Estimates for ideal, clean interfaces

MgMoN2(0001) [P63/mmc] grown on MnPS3(001) [C2/m] by ML-estimated r2SCAN+rVV10 => ideal work of separation 0.97 J/m^2
Ra(110) [Im-3m] grown on MgPd(110) [Pm-3m] by ML-estimated r2SCAN+rVV10 => ideal work of separation 1.46 J/m^2
interface between La(111) and LaGaO3(100) by ML-estimated r2SCAN+rVV10 (remark: this method failed a lab check: a work of adhesion's change between two substrates) => ideal work of separation 2.45 J/m^2
Mo3Ga(111) [Pm-3n] grown on Ge2As2Te5(0001) [P-3m1] by ML-estimated r2SCAN+rVV10 (remark: this method failed a lab check: work of separation) => ideal work of separation 2.86 J/m^2
YZn(100) [Pm-3m] grown on CsPbCl3(100) [Pm-3m] by ML-estimated r2SCAN+rVV10 (remark: this method failed a lab check: work of separation) => ideal work of separation 1.73 J/m^2
NdGa2(10-12) [P6/mmm] grown on Ga2O3(100) [C2/m] by ML-estimated r2SCAN+rVV10 (remark: this method failed a lab check: work of separation) => ideal work of separation 1.31 J/m^2
LaPt2(110) [Fd-3m] grown on HoMg(100) [Pm-3m] by ML-estimated r2SCAN+rVV10 => ideal work of separation 3.18 J/m^2
Pm-3m HoRh(110) on Pm-3m Pd3Sn(111) by ML-estimated r2SCAN+rVV10 => ideal work of separation 2.91 J/m^2
RhTe(10-10) [P63/mmc] grown on VB2(10-11) [P6/mmm] by ML-estimated r2SCAN+rVV10 => ideal work of separation 1.57 J/m^2
GaSe(0001) [P-6m2] grown on AgGaS2(110) [I-42d] by ML-estimated r2SCAN+rVV10 => ideal work of separation 0.23 J/m^2
YGe3(001) [Cmcm] grown on YGa2(0001) [P6/mmm] by ML-estimated r2SCAN+rVV10 => ideal work of separation 2.85 J/m^2
Re(0001) [P63/mmc] grown on Ba2Bi2O5(100) [P21/c] by ML-estimated r2SCAN+rVV10 (remark: this method failed a lab check: work of separation) => ideal work of separation 1.68 J/m^2
AcH2(110) [Fm-3m] grown on W5Si3(110) [I4/mcm] by ML-estimated r2SCAN+rVV10 => ideal work of separation 1.68 J/m^2
R3m NiS(11-20) on R-3m PtCoO2(0001) by ML-estimated r2SCAN+rVV10 => ideal work of separation 3.76 J/m^2
Cu2CdSiSe4(010) [Pmn21] grown on MgBr2(0001) [P-3m1] by ML-estimated r2SCAN+rVV10 => ideal work of separation 0.2 J/m^2
BaSnF6(10-10) [R-3] grown on Cs2PbCl6(100) [Fm-3m] by ML-estimated r2SCAN+rVV10 => ideal work of separation 0.36 J/m^2
KMgF3(100) [Pm-3m] grown on YN(100) [Fm-3m] by ML-estimated r2SCAN+rVV10 => ideal work of separation 0.69 J/m^2
Pt(100) [Fm-3m] grown on RuTe2(110) [Pa-3] by ML-estimated r2SCAN+rVV10 (remark: this method failed a lab check: work of separation) => ideal work of separation 2.69 J/m^2
HoMg(100) [Pm-3m] grown on W(111) [Im-3m] by ML-estimated r2SCAN+rVV10 => ideal work of separation 3.68 J/m^2
Nb3S4(10-10) [P63/m] grown on Sn(100) [I41/amd] by ML-estimated r2SCAN+rVV10 => ideal work of separation 1.45 J/m^2
TaN(10-10) [P-62m] grown on SrSb2O6(10-11) [P-31m] by ML-estimated r2SCAN+rVV10 (remark: this method failed a lab check: work of separation) => ideal work of separation 3.17 J/m^2
ThNi2(10-11) [P6/mmm] grown on Ni5Ge3(110) [C2] by ML-estimated r2SCAN+rVV10 => ideal work of separation 3.16 J/m^2
YCu5(10-10) [P6/mmm] grown on Ca2Ge(001) [Pnma] by ML-estimated r2SCAN+rVV10 (remark: this method failed a lab check: work of separation) => ideal work of separation 1.66 J/m^2
Cu(100) [Fm-3m] grown on CdAs2O6(10-10) [P-31m] by ML-estimated r2SCAN+rVV10 (remark: this method failed a lab check: work of separation) => ideal work of separation 2.06 J/m^2
CaHCl(001) [P4/nmm] grown on TeO3(01-12) [R-3c] by ML-estimated r2SCAN+rVV10 => ideal work of separation 0.57 J/m^2
Cu(110) [Fm-3m] grown on CsICl2(10-11) [R-3m] by ML-estimated r2SCAN+rVV10 (remark: this method failed a lab check: work of separation) => ideal work of separation 1.63 J/m^2
NbAs(001) [I41md] grown on Ti3AlC(111) [Pm-3m] by ML-estimated r2SCAN+rVV10 => ideal work of separation 4.14 J/m^2
Hf5Al3N(10-10) [P63/mcm] grown on ScAl3(100) [Pm-3m] by ML-estimated r2SCAN+rVV10 => ideal work of separation 2.82 J/m^2
LaMg(111) [Pm-3m] grown on ScAl3(111) [Pm-3m] by ML-estimated r2SCAN+rVV10 => ideal work of separation 2.24 J/m^2
Nb5Si3(100) [I4/mcm] grown on Zr(10-11) [P63/mmc] by ML-estimated r2SCAN+rVV10 => ideal work of separation 3.84 J/m^2
interface between Mg(0001) and Ti-ended Ti2SC(0001) by ML-estimated r2SCAN+rVV10 (remark: this method has passed no lab check, and failed one on pairs that react) => ideal work of separation 2.58 J/m^2
HoTe(100) [Fm-3m] grown on ScSb(100) [Fm-3m] by ML-estimated r2SCAN+rVV10 => ideal work of separation 1.32 J/m^2